Surrogate-model predictions

Cmcm HfGe2(001) on P-3m1 Ti2O(10-10); ML-estimated r2SCAN+rVV10; work of separation 3.78 J/m²